Estimates, from a fitted model

# ML-estimated band gap [eV]; ML-estimated average volume per atom [Å³]; ML-estimated elastic modulus [gigapascals]
IrO₃Rb₂: 0.54 18.56 54
Zn₀.₈₇Mn₀.₁₃S: 3.5 19.92 79
Ge₅Ho₂O₁₀Sr₉: 1.4 20.2 100
Ba₃Ca₀.₈Mg₀.₂Nb₂O₉ (P3̄m1, trigonal): 3.7 14.37 190
K₃Ta₃Fe₀.₀₂B₁.₉₈O₁₂: 4.1 13.07 160
Ir₂NdO₇Tm: 0.19 12.15 190
Ga(ClO3)3 (P63): 6.6 14.56 34
Ge₀.₂Sn₀.₈S: 1.3 23.9 46
Cs4Ge0.01I12PbSn2.99: 1.3 46.1 19
MgS₃Si (Pnma, orthorhombic): 4.0 19.66 75
RbFe₀.₀₆Pr₀.₉₄S₂: 2.3 29.1 58
As₄BaCu₄O₁₇Ti: 2.5 12.96 100
As₂Cu: 1.0 18.39 100
Sr0.96Ba0.04CuSF: 3.1 17.14 90
Eu₂MnGe₂S₆O₀.₁₂N₀.₈₈: 2.2 22.4 62
IO₂V₂Zn: 1.6 16.49 80